ML-r2SCAN gives FeRh4PdIn2 (P4/mmm) a spin polarisation at the Fermi level of -52 %.